These calculated values have been blurred a little, so none is exact.

In the approximate HSE description of a pair made of N at the O position and the H interstitial (N_O–H_i) in hexagonal La2O3 (remark: the host may rearrange around N_O–H_i(+2)), the metastable transition level ε(3+/2+) measured down from the CBM is about 4.34 eV.
Entry for a pair made of Al at the Hf position and the H interstitial (Al_Hf–H_i) in orthorhombic HfO2 (#29): approximate HSE metastable transition level ε(-/2-) measured down from the CBM = 2.6 eV.
Based on approximate HSE, the metastable transition level ε(+/0) measured down from the CBM for a pair made of Ta at the Hf position and the N interstitial (Ta_Hf–N_i) in baddeleyite-type HfO2 (remark: Ta_Hf–N_i can rearrange into a lower defect) is estimated at about 3.6 eV.
For a pair made of an O vacancy defect and the H interstitial (Vac_O–H_i) in monoclinic ordered Hf0.5Zr0.5O2 (#7, ordered alloy), the metastable transition level ε(3+/2+) measured down from the CBM expected from approximate HSE is 1.92 eV.
Here the metastable transition level ε(3-/4-) measured down from the CBM for a pair made of C at the B position and C at the B position (C_B–C_B) in cubic BN (remark: some electrons of C_B–C_B(-4) may be the host's own; C_B–C_B(-4) may not be converged) is given by approximate HSE as 0.56 eV.
The value we adopt for the approximate HSE metastable transition level ε(+/0) measured down from the CBM of N on O's site in cubic Sc2O3 (Ia-3) is about 4.16 eV.
The approximate HSE functional places the metastable transition level ε(2+/+) measured down from the CBM for N on O's site next to Nb on Hf's site in monoclinic HfO2 (P21/c) at 4.26 eV.
For a system consisting of a pair made of C at the O position and Zn at the Al position (C_O–Zn_Al) in corundum (Al2O3) (remark: C_O–Zn_Al(+3) has rearranged away from the named sites), the approximate HSE metastable transition level ε(4+/3+) measured down from the CBM is about 6.88 eV.
Question: For a pair made of a Ga vacancy defect and an O vacancy defect (Vac_Ga–Vac_O) in monoclinic InGaZnO4 (#10, ordered alloy), what is the metastable transition level ε(+/0) measured down from the CBM in approximate HSE? Answer: about 2.58 eV.
The value we adopt for the approximate HSE metastable transition level ε(2+/+) measured down from the CBM of a pair made of W at the In position and an In vacancy defect (W_In–Vac_In) in bixbyite In2O3 is 1.43 eV.
The approximate HSE value of the metastable transition level ε(+/0) measured down from the CBM for a pair made of C at the O position and Ta at the Zr position (C_O–Ta_Zr) in baddeleyite (ZrO2) is about 2.5 eV.
We consider Ga on Mg's site next to interstitial H in MgO (Fm-3m), for which the approximate HSE metastable transition level ε(0/-) measured down from the CBM is about -0.14 eV.
For S on O's site next to a vacancy of O in monoclinic HfO2 (P21/c) (remark: S_O–v_O(+6) is lower with its parts further apart; S_O–v_O(+6) has rearranged away from the named sites; S_O–v_O(+6) may not be converged; the host may rearrange around S_O–v_O(+6); a level of S_O–v_O may be missing), the approximate HSE metastable transition level ε(6+/5+) measured down from the CBM is about 3.89 eV.
